Ni2BaS3 (Pm) by ML-r2SCAN and PBEsol+U -> εs 19.0
Ba2CaHfBO3F7 (P2/c) by ML-r²SCAN -> εs 10.2
Cr3InMn2Se8 (R-3m) by ML-r2SCAN and HSE06 -> εs 11.6
TiNiAc2O6 (P21/c) by ML-r2SCAN+U and HSE06 -> εs 29.8
MoVBaO6 (C2) by ML-r2SCAN+U and PBEsol+U -> εs 22.4
H2SnTeO6 (Pnn2) by ML-HSE06 -> εs 8.7
Mg2SiO4 (I4/mmm) by ML-r²SCAN -> εs 18.3
AlSc3Lu4O12 (P21/c) by ML-r²SCAN -> εs 20.8
Mn15Co14Sb4O40 (C2) by ML-r2SCAN+U, with HSE06's ε∞ -> εs 11.1
thulium orthoferrite (P-62c) by ML-PBE0 -> εs 20.0
NbTiN3 (R3c) by ML-r²SCAN -> εs 97
Be2SnAs2 (P-3m1) by ML-r²SCAN -> εs 41.8
NbSc6Tm3Ac3O20 (Pmc21) by ML-r²SCAN -> εs 25.8
GeMo2O8 (P2/c) by ML-r²SCAN -> εs 15.9
BaCa2H5F (P4/nmm) by ML-r²SCAN -> εs 11.2
CoLaSrO4 (Cmcm) by ML-r2SCAN+U and HSE06 -> εs 20.1
Sr2C2O4 (Pbam) by ML-r²SCAN -> εs 7.5
MgGa2O4 (Fd-3m) by ML-r2SCANh -> εs 9.4
Fe2Cs4S5 (P-1) by ML-r2SCAN and r2SCAN+rVV10 -> εs 8.4
ScRb3O3 (C2/m) by ML-r²SCAN -> εs 8.9
Np2H2I3Cl (P3m1) by ML-r2SCAN+rVV10 and HSE06 -> εs 9.0
Ba7Mg7CuAg3O16 (P2221) by ML-r2SCANh -> εs 14.6
MoLaCa2O6 (P21/c) by ML-r2SCAN+U and HSE06 -> εs 34.9
CuBaTeO6 (P312) by ML-r2SCAN and HSE06 -> εs 11.2
SnTiF6 (P-1) by ML-r²SCAN -> εs 25.1
NiCaSi2O6 clinopyroxene by ML-r²SCAN -> εs 8.2
MgSr4Si3B2O14 (P2) by ML-r²SCAN -> εs 8.3
Cd3MgAs8 (C2/c) by ML-r²SCAN -> εs 17.6
BaMg2P2O8 (P-3) by ML-r2SCAN+U and HSE06 -> εs 6.9
Cr2GaNaO4 (I-42m) by ML-r2SCAN+U and HSE06 -> εs 8.8
AgFeSeO4 (P-4) by ML-r2SCAN+U and HSE06 -> εs 8.3
Ag3PSeO3 (R3c) by ML-r²SCAN -> εs 9.7